A fitted model's guesses (not calculations).

According to ML-r²SCAN+rVV10, a film of molybdenum dioxide (001) [P4_2/mnm] on magnesium scandium sulfide (100) [Fd-3m] (remark: this method failed a lab check) has an interfacial work of separation of 1.28 J m-2.
At the ML-HSE06 level, monoclinic Gd3ONS2 in C2/m shows an ε∞ of 5.37.